- NaRuBr5 (C2/c): ML-r²SCAN+rVV10 electron effective mass 6 electron masses
- CsMgInP2 (C2/m): ML-r²SCAN+rVV10 electron effective mass 0.25 electron masses
- SrBi2O4 (Fdd2): ML-r2SCAN meta-GGA electron effective mass 0.7 electron masses
- PrTeF (P4/nmm): ML-r²SCAN+rVV10 electron effective mass 0.4 electron masses
- CaHoCuS3 (Pnma): ML-r2SCAN meta-GGA electron effective mass 0.7 electron masses
- Fr2IrCl4F2 (C2/m): ML-r²SCAN+rVV10 electron effective mass 26 electron masses
- Ca3ScAlSb4 (P-1): ML-r²SCAN+rVV10 electron effective mass 0.6 electron masses
- Rb2Ca2ZnCd2As4 (P2_1): ML-r²SCAN+rVV10 electron effective mass 0.16 electron masses
- Ge28H28Cl6Cu2N4O2S2 (P-1): ML-r²SCAN+rVV10 electron effective mass 1.1 electron masses
- Na4MnH6 (C2/c): ML-r2SCAN meta-GGA electron effective mass 1.9 electron masses
- Na2NbI2Br4 (I4/mmm): ML-r²SCAN+rVV10 electron effective mass 1.8 electron masses
- K2Ga(OH)4Cl (P4/nmm): ML-r2SCAN meta-GGA electron effective mass 0.5 electron masses